Q: What does ML-r2SCAN give for Sc4Al3In9Ru4 in Pm-3m?
A: The CIE L* is 77.8.

Q: What does ML-r2SCAN give for Sn3VTi4 in I4/mcm, no. 140?
A: The CIE L* is 75.5.

Task: estimate the ML-r2SCAN result for Zr2Sc in Cmcm, no. 63.
Answer: CIE L* 81.6

Task: estimate the ML-r2SCAN result for Rh5Mn2Mo in I4/mmm, no. 139.
Answer: CIE L* 86.5